# Machine-learning estimates

Crystal & Space group & System & Method & Remark & Result \\
\hline
tetragonal Be$_8$As$_5$H & I-4 & - & ML-r2SCAN+rVV10 & - & estimated band gap 1.1 eV \\
hexagonal Ni$_6$ZnGa$_5$(0001) & P-6m2 & - & ML-r2SCAN+rVV10 & - & work function Φ 4.7 eV \\
melt-quenched amorphous Ta–Mg–Si–O (19.1 at.% Ta, 11.9 at.% Mg, 3.1 at.% Si and 65.9 at.% O) & - & - & ML-r2SCAN+rVV10 & a learned potential made the glass & Young's modulus E 102 GPa \\
a-FeNbP (atomic ratio Fe:Nb:P = 43:18:39) & - & - & ML-r²SCAN & a learned potential made the glass & dens. 6.6 g/cm3 \\
cubic Ti$_3$Cu$_6$Ge$_2$ & Im-3m & - & ML-r2SCAN+rVV10 & - & elastic shear modulus 77 GPa \\
orthorhombic Ti$_4$AlN$_2$(023) & Cmcm & - & ML-GGA-PBEsol & - & surface energy per unit area 2.2 J/m2 \\
tetragonal MgIn$_2$GeAs$_4$ & I-42m & Zr$_\text{In}$ center, under the most favorable growth conditions for the defect & ML-r2SCAN+rVV10 with HSE06 band edges & further charges may be stable & formation energy with the Fermi level at midgap 1.7 eV \\
tetragonal LaOCl (001)/orthorhombic LaOS (201) interface & - & - & ML-r2SCAN+rVV10 with HSE06 band edges & - & valence-band edge of LaOCl above that of LaOS -2.8 eV \\
trigonal MgHf$_6$B$_8$C$_3$(01-12) & P-3m1 & - & ML-r²SCAN & - & work function Φ 3.9 eV \\
monoclinic Ba$_2$UO$_5$ & C2/c & - & ML-r²SCAN & - & formation enthalpy -3.4 eV/atom \\
melt-quenched amorphous GaSbSe (atomic ratio Ga:Sb:Se = 20:32:48) & - & - & ML-r2SCAN+D3 & a learned potential made the glass & formation energy -0.3 eV/atom \\
Mo(110) on VSi2(0001) (C40 structure) & - & - & ML-r2SCAN+rVV10 & this method failed a lab check & W$_{sep}$ 4.9 J/m2 \\
orthorhombic Cs$_5$Na$_5$Te$_2$S$_3$ & Cmc2$_1$ & - & ML-r²SCAN & - & ε$_∞$ (r2SCAN) 3.8 \\
triclinic C$_{13}$H$_{10}$Br$_5$NO & P-1 & - & ML-r2SCAN+rVV10 & - & m$_h$* 7 mₑ \\
cubic CdTe (110)/tetragonal RbAgO (100) interface & - & - & ML-r2SCAN+rVV10 with HSE06 band edges & - & valence-band edge of CdTe above that of RbAgO 0.3 eV \\
Rh3Sn & Pm-3n & - & ML-r2SCAN, quasi-harmonic to first order & - & r2SCAN-calculated average linear thermal expansivity at T = 300 K 10 ppm/K \\
rhombohedral Tl$_2$YGaI$_6$ & R3 & - & ML-HSE & - & estimated band gap 3.1 eV \\
orthorhombic CsKCu$_2$TeS & Pmmn & Te$_\text{Cs}$ center & ML-DD-RSH-CAM & further charges may be stable & (0/−1) CTL above the VBM 1.4 eV \\
SrAl2Te2S2 & Cccm & - & ML-r2SCAN+rVV10 & - & m$_e$* 0.5 mₑ \\
triclinic Al$_{27}$As$_{26}$N & P1 & - & ML-HSE & - & estimated band gap 2.0 eV \\
Pnnm RuSb2(110) on Pnma NiGe(001) & - & - & ML-r2SCAN+rVV10 & this method failed a lab check & W$_{sep}$ 1.7 J/m2 \\
Pd5In3 on Si(110) & - & - & ML-r2SCAN with HSE06 band edges & this method failed a lab check & barrier height Φ$_{Bn}$ 0.6 eV \\
In0.8125Ga0.1875As/GaAs on InP(001) & - & - & ML-HSE06 with spin–orbit coupling & this method failed a lab check & valence-band edge of In$_{0.8125}$Ga$_{0.1875}$As above that of GaAs -0.1 eV \\
orthorhombic Ni$_2$Ge (001)/cubic ZnS (110) interface & - & - & ML-r2SCAN+rVV10 & this method failed a lab check & W$_{sep}$ 1.4 J/m2 \\
amorphous Sn70In27Si3 oxide & - & - & ML-r2SCAN+rVV10 & a learned potential made the glass & formation energy -1.8 eV/atom \\
Ca4LaTe5 & Imm2 & - & ML-r2SCAN+rVV10 & - & estimated band gap 0.0 eV \\
amorphous Si47Y24Ba15B14 oxide & - & - & ML-r2SCAN+rVV10 & a learned potential made the glass & formation energy -3.2 eV/atom \\
Ga (010)/BeO (10−10) (wurtzite structure) interface & - & - & ML-r2SCAN+rVV10 & this method failed a lab check & W$_{sep}$ 0.4 J/m2 \\
melt-quenched amorphous Zn–Sn–Ga–O (35.4 at.% Zn, 5.5 at.% Sn, 5.1 at.% Ga and 54 at.% O) & - & - & ML-r2SCAN+rVV10 & a learned potential made the glass & formation energy -1.6 eV/atom \\
BaCrHfO6 & Pc & - & ML-HSE & without LO-TO splitting & highest optical phonon frequency at Γ 931 cm⁻¹ \\
monoclinic CrAsSe & C2 & - & ML-r²SCAN & without LO-TO splitting & highest optical phonon frequency at Γ 296 cm⁻¹ \\
tetragonal Be$_2$SnSiAs$_4$ & I-4 & Te$_\text{As}$ center & ML-r2SCAN with HSE06 band edges & further charges may be stable & (+1/0) CTL above the VBM 1.2 eV \\